a-HfSiO4 with a Be overlayer, with 2 O/nm² at the interface
functional: ML-r²SCAN
remark: a learned potential made the glass
unrelaxed work of separation: 2.10 J/m2

amorphous Si0.8B0.2:H (10 at.% H, 2.484 g/cc)
functional: ML-r²SCAN+rVV10
remark: a learned potential made the glass
formation energy per atom: 0.29 eV/atom

monoclinic Sc2Ti4N5 (C2/m, monoclinic)
functional: ML-r²SCAN
E_f: -1.88 eV/atom

Li2Ta2Mn4As7 (P-62m)
functional: ML-GGA-PBEsol
shear modulus: 60 GPa

tetragonal Zn2O(CN2) (P4/nmm, tetragonal), Sn-on-N substitution (Sn_{N})
functional: ML-HSE
remark: further charges may be stable
donor level (1+/0) above Ev: 1.67 eV

orthorhombic ordered Mg0.5Zn0.5Ag (Cmcm, orthorhombic)
functional: ML-r²SCAN
E_f: -0.11 eV/atom

orthorhombic ZnBeGe2N4 (Pmn2_1, orthorhombic)
functional: ML-r²SCAN
remark: without LO-TO splitting
ω_max(Γ): 836 cm-1

rhombohedral Zr9Al6Ni3PdAu12 (R-3m, rhombohedral)
functional: ML-r²SCAN
estimated band gap Eg: 0.00 eV

monoclinic Nb3Pt4Al2 (C2/m, monoclinic), (20-3)-oriented surface
functional: ML-r²SCAN
surface energy: 2.04 J/m2

Ce5Ta2TiNiO15 (P3)
functional: ML-r²SCAN+U
estimated band gap Eg: 0.68 eV

tetragonal La4InNiIr2 (I4_1/amd, tetragonal)
functional: ML-r²SCAN
shear modulus: 19.0 GPa

amorphous Ge73Se27 oxide
functional: ML-r²SCAN
remark: a learned potential made the glass
DC dielectric constant: 6.39

HfNi2Si2/diamond (100)
functional: ML-r²SCAN with HSE06 band edges
remark: this method failed a lab check
n-SBH: 4.32 eV

In0.5Ga0.5As/Al0.25Ga0.75As0.875Sb0.125 on In0.5625Ga0.4375As(001)
functional: ML-HSE06+SOC
remark: this method failed a lab check
conduction band offset of Al0.25Ga0.75As0.875Sb0.125 with respect to In0.5Ga0.5As: 0.41 eV

CaCoTe2O8 (Cmmm), (010) surface, from the bulk band edges
functional: ML-r²SCAN+U
ionisation energy: 6.75 eV

TaRuS4 (2L)
functional: ML-r²SCAN+rVV10
remark: this method failed a lab check
work of separation: 0.364 J/m2

cubic Zr7IrC8 (Fm-3m, cubic)
functional: ML-r²SCAN
shear modulus: 164 GPa

Pt (001) in contact with ZrSi2 (001)
functional: ML-r²SCAN+rVV10
remark: this method failed a lab check
work of separation: 5.08 J/m2

Fm-3m HoTe(100) on P63/mmc Hf(0001)
functional: ML-r²SCAN+rVV10
remark: this method failed a lab check
work of separation: 2.00 J/m2

tetragonal Zr3AlSiTe6 (P4/mmm, tetragonal), (101)-oriented surface
functional: ML-r²SCAN+rVV10
E_vac − EF: 4.38 eV

orthorhombic ordered BiSe0.5S2.5 (Cmcm, orthorhombic), (110)-oriented surface
functional: ML-r²SCAN+rVV10
ionisation energy: 5.78 eV

rhombohedral Sc2SnSb (R-3m, rhombohedral)
functional: ML-r²SCAN
bulk elastic modulus: 67 GPa

tetragonal CuSr4GeSe4 (P-4, tetragonal), neutral vacant Se site (Va_{Se}), Se-rich
functional: ML-r²SCAN
formation enthalpy: 4.38 eV

Zr2Pd on α-Ga2O3(11-20)
functional: ML-r²SCAN with HSE06 band edges
remark: this method failed a lab check
n-SBH: 0.23 eV

hexagonal RbNa2Sc2AlO6 (P6_3/mmc, hexagonal)
functional: ML-HSE
estimated band gap Eg: 5.18 eV

trigonal La4In12Si (P3m1, trigonal)
functional: ML-r²SCAN
estimated band gap Eg: 0.00 eV

tetragonal strontium copper tellurate (P-42c, tetragonal), (101)-oriented surface
functional: ML-GGA-PBEsol
surface energy: 1.03 J/m2

orthorhombic CaYAu4 (Amm2, orthorhombic), (102)-oriented surface
functional: ML-r²SCAN
surface energy: 0.89 J/m2

orthorhombic GaAsTe (Pnma, orthorhombic)
functional: ML-r²SCAN
bulk elastic modulus: 18.1 GPa

monoclinic K3Al(HPO4)(PO4)(OH) (C2/m, monoclinic), (100)-oriented surface, from the bulk band edges
functional: ML-r²SCAN
ionisation energy: 5.48 eV

trigonal Zr6Zn6Re2Si3Ni4Pt2 (P-3m1, trigonal), (02-21)-oriented surface
functional: ML-r²SCAN
surface energy: 2.03 J/m2

monoclinic Ni3Ga2Hf (P2_1, monoclinic)
functional: ML-r²SCAN
shear modulus: 67 GPa